Surrogate-model predictions for materials that may not exist:

Q: What does ML-HSE06 with spin–orbit coupling give for the Si0.625Ge0.3125Sn0.0625/Si0.6875Ge0.1875Sn0.125 heterojunction on a (001) Si0.75Ge0.25 substrate (remark: this method failed a lab check)?
A: The electron barrier from the first layer into the second is -0.06 eV.

Task: estimate the ML-HSE06 with spin–orbit coupling result for Al0.125Ga0.875As/In0.5Al0.5As0.0625P0.9375 on InP(001) (remark: this method failed a lab check).
Answer: electron barrier from the first layer into the second 0.33 eV